Machine-learning estimates, not calculations

With ML-predicted r2SCAN, we obtain for the H interstitial in charge state +1 in LaAlO3 (R-3c) (rhombohedral) a kinetic barrier to long-range diffusion of 0.5 eV.
Calculations on Pt interstitial carrying total charge 0 in zinc-blende CdTe with ML-estimated HSE06 yield a migration barrier of 0.67 eV.